Surrogate-model predictions for real and hypothetical materials (not simulated directly).

Task: estimate the ML model of a dielectric-dependent hybrid with spin–orbit coupling result for LaScO3/K0.5Ag0.5TaO3 on KTaO3(001) (remark: this method failed a lab check).
Answer: valence band offset (LaScO3 relative to K0.5Ag0.5TaO3) -0.20 eV

Q: What does an ML model of a dielectric-dependent hybrid with spin–orbit coupling give for the Na0.5K0.5TaO3/SrHf0.5Zr0.5O3 heterojunction, strained to GdScO3 (001) (remark: this method failed a lab check)?
A: The valence band offset (K0.5Na0.5TaO3 relative to SrZr0.5Hf0.5O3) is 0.25 eV.

Task: estimate the ML model of a dielectric-dependent hybrid with spin–orbit coupling result for the LaScO3/Sr0.5Pb0.5Hf0.75Sn0.25O3 heterojunction, strained to Sr0.5Pb0.5Hf0.75Sn0.25O3 (001) (remark: this method failed a lab check).
Answer: valence band offset (LaScO3 relative to Sr0.5Pb0.5Hf0.75Sn0.25O3) -0.63 eV

Task: estimate the ML model of a dielectric-dependent hybrid with spin–orbit coupling result for the PbTi0.75Hf0.25O3/BaGeO3 heterojunction, strained to SrHfO3 (001) (remark: this method failed a lab check).
Answer: valence band offset (PbHf0.25Ti0.75O3 relative to BaGeO3) 0.74 eV

Q: What does an ML model of a dielectric-dependent hybrid with spin–orbit coupling give for the BaGeO3/AgTaO3 heterojunction, strained to SrTiO3 (001) (remark: this method failed a lab check)?
A: The valence band offset (BaGeO3 relative to AgTaO3) is -0.39 eV.

Task: estimate the ML model of a dielectric-dependent hybrid with spin–orbit coupling result for the β-Al0.5In0.25Ga1.25O3/β-In0.25Al0.75GaO3 heterojunction, strained to β-Al0.25Ga1.75O3 (001) (remark: this method failed a lab check).
Answer: valence band offset (β-Al0.5In0.25Ga1.25O3 relative to β-Al0.75In0.25GaO3) 0.10 eV

Q: What does an ML model of a dielectric-dependent hybrid with spin–orbit coupling give for the Pb0.5Ba0.5HfO3/SrTi0.75Zr0.25O3 heterojunction, strained to LaInO3 (001) (remark: this method failed a lab check)?
A: The valence band offset (Ba0.5Pb0.5HfO3 relative to SrZr0.25Ti0.75O3) is 0.27 eV.

Q: What does an ML model of a dielectric-dependent hybrid with spin–orbit coupling give for the β-In0.25Al0.75GaO3/β-Al1.5In0.25Ga0.25O3 heterojunction, strained to β-AlGaO3 (001) (remark: this method failed a lab check)?
A: The valence band offset (β-Al0.75In0.25GaO3 relative to β-Al1.5In0.25Ga0.25O3) is 0.27 eV.

Task: estimate the ML model of a dielectric-dependent hybrid with spin–orbit coupling result for LaScO3/Sr0.5Pb0.5SnO3 on KTa0.5Sb0.5O3(001) (remark: this method failed a lab check).
Answer: valence band offset (LaScO3 relative to Sr0.5Pb0.5SnO3) -0.42 eV

Task: estimate the ML model of a dielectric-dependent hybrid with spin–orbit coupling result for the PbHfO3/CaSnO3 heterojunction, strained to SrHfO3 (001) (remark: this method failed a lab check).
Answer: valence band offset (PbHfO3 relative to CaSnO3) 1.45 eV

Task: estimate the ML model of a dielectric-dependent hybrid with spin–orbit coupling result for the β-Al0.5In0.25Ga1.25O3/β-AlGa0.5In0.5O3 heterojunction, strained to β-AlGaO3 (010) (remark: this method failed a lab check).
Answer: valence band offset (β-Al0.5In0.25Ga1.25O3 relative to β-AlIn0.5Ga0.5O3) 0.13 eV

Q: What does an ML model of a dielectric-dependent hybrid with spin–orbit coupling give for the Ag0.5K0.5TaO3/Ba0.5Sr0.5Zr0.25Ti0.75O3 heterojunction, strained to KTaO3 (001) (remark: this method failed a lab check)?
A: The valence band offset (K0.5Ag0.5TaO3 relative to Ba0.5Sr0.5Zr0.25Ti0.75O3) is 0.08 eV.